Surrogate-model predictions

When Se_O–Ge_Zr in monoclinic zirconia is calculated with ML-predicted HSE06 (remark: shallow levels aren't counted), the ε(0/2+) − Ev is 1.71 eV.
When a vacancy of Al next to a vacancy of Al in wurtzite AlN (P63mc) is calculated with surrogate HSE06 (remark: shallow levels aren't counted), the ε(5−/4−) − Ev is 3.67 eV.
When Zn_Zr–Al_Hf in HfZrO4 (HZO) (Pc, No. 7) (chemically ordered alloy) is calculated with surrogate HSE06 (remark: shallow levels aren't counted), the ε(3−/−) − Ev is 1.7 eV.
We ran estimated HSE06 on H_i–Cl_Si in Si (silicon) (remark: shallow levels aren't counted) and found that its ε(0/+) − Ev is 0.8 eV.
When Be_In–Be_In in cubic indium oxide is calculated with ML-estimated HSE06 (remark: shallow levels aren't counted), the ε(−/0) − Ev is 1.7 eV.
When Zr_Ge–Ga_Ge in α-quartz germanium dioxide is calculated with estimated HSE06 (remark: shallow levels aren't counted), the ε(−/0) − Ev is 1.63 eV.
We ran estimated HSE06 on P on O's site next to interstitial Cl in rutile SnO2 (P42/mnm) (remark: shallow levels aren't counted) and found that its ε(4+/6+) − Ev is 0.82 eV.
When F_O–Cu_Mg in MgO (magnesium oxide) is calculated with ML-estimated HSE06 (remark: shallow levels aren't counted), the ε(+/2+) − Ev is 0.54 eV.
When C on As's site next to interstitial Mn in zinc-blende GaAs (F-43m) is calculated with estimated HSE06 (remark: shallow levels aren't counted), the ε(−/0) − Ev is 1.25 eV.
When Mo_Be–Cd_Be in alpha-beryllium oxide is calculated with ML-HSE06 (remark: shallow levels aren't counted), the ε(4−/3−) − Ev is 9.04 eV.
When Cr_i–I_C in diamond (carbon) is calculated with surrogate HSE06 (remark: shallow levels aren't counted), the ε(−/0) − Ev is 4.58 eV.
We ran surrogate HSE06 on Ni_i–K_B in h-boron nitride (P63/mmc, No. 194) (remark: shallow levels aren't counted) and found that its ε(+/2+) − Ev is 0.21 eV.
When a vanadium interstitial defect adjacent to a Cu interstitial defect in GaSb (gallium antimonide) is calculated with surrogate HSE06 (remark: shallow levels aren't counted), the ε(0/+) − Ev is 0.67 eV.
When Be_i–Fe_La in hexagonal lanthanum oxide (P-3m1, No. 164) is calculated with ML-predicted HSE06 (remark: shallow levels aren't counted), the ε(+/2+) − Ev is 2.27 eV.
When W_Hf–Nb_Hf in HfO2 (hafnium oxide) (Pca21, No. 29) is calculated with ML-HSE06 (remark: shallow levels aren't counted), the ε(2−/−) − Ev is 4.9 eV.
When Ge_Al–Be_Al in alpha-alumina (R-3c, No. 167) is calculated with ML-HSE06 (remark: shallow levels aren't counted), the ε(+/2+) − Ev is 0.46 eV.
We ran surrogate HSE06 on a vanadium interstitial defect adjacent to a H interstitial defect in anatase titanium dioxide (remark: shallow levels aren't counted) and found that its ε(2+/3+) − Ev is 2.98 eV.
When V_In–Ta_Ga in CuAu-type InGaAs2 (chemically ordered alloy) is calculated with ML-predicted HSE06 (remark: shallow levels aren't counted), the ε(−/0) − Ev is 0.38 eV.
We ran surrogate HSE06 on Se_O–Na_In in InGaZnO4 (IGZO) (P2/m, No. 10) (chemically ordered alloy) (remark: shallow levels aren't counted) and found that its ε(0/2+) − Ev is 1.31 eV.
We ran estimated HSE06 on P_O–Mg_Ga in β-gallium oxide (remark: shallow levels aren't counted) and found that its ε(2+/4+) − Ev is 1.84 eV.
When a vanadium interstitial defect adjacent to a Cr interstitial defect in Ge (germanium) is calculated with ML-HSE06 (remark: shallow levels aren't counted), the ε(+/2+) − Ev is 0.15 eV.
We ran surrogate HSE06 on Ga_i–Cl_N in GaN (gallium nitride) (remark: shallow levels aren't counted) and found that its ε(0/+) − Ev is 3.14 eV.
When H_i–Br_N in beta-silicon nitride is calculated with ML-estimated HSE06 (remark: shallow levels aren't counted), the ε(3−/−) − Ev is 5.76 eV.
When Zr_Hf–Na_Si in hafnon (hafnium silicate) is calculated with ML-HSE06 (remark: shallow levels aren't counted), the ε(3−/2−) − Ev is 2.58 eV.
When V_Sn–Te_O in alpha-tin monoxide (P4/nmm, No. 129) is calculated with ML-predicted HSE06 (remark: shallow levels aren't counted), the ε(−/0) − Ev is 0.37 eV.
When H_i–I_Si in zinc-blende SiGe (F-43m, No. 216) (chemically ordered alloy) is calculated with estimated HSE06 (remark: shallow levels aren't counted), the ε(0/2+) − Ev is 0.56 eV.
We ran ML-predicted HSE06 on Li_i–Cr_C in 3C-silicon carbide (F-43m, No. 216) (remark: shallow levels aren't counted) and found that its ε(2+/3+) − Ev is 0.56 eV.
We ran ML-predicted HSE06 on S_O–Al_Si in Si2N2O (disilicon dinitride oxide) (Cmc21, No. 36) (remark: shallow levels aren't counted) and found that its ε(+/3+) − Ev is 0.58 eV.
When Ni_i–F_Se in 2H-tungsten diselenide (P63/mmc, No. 194) is calculated with ML-predicted HSE06 (remark: shallow levels aren't counted), the ε(−/0) − Ev is 1.26 eV.
We ran ML-HSE06 on N_F–Li_Ca in fluorite calcium fluoride (remark: shallow levels aren't counted) and found that its ε(3+/4+) − Ev is 0.52 eV.
We ran ML-estimated HSE06 on Sc on Y's site next to interstitial vanadium (V, which isn't a vacancy) in cubic Y2O3 (Ia-3) (remark: shallow levels aren't counted) and found that its ε(+/2+) − Ev is 3.37 eV.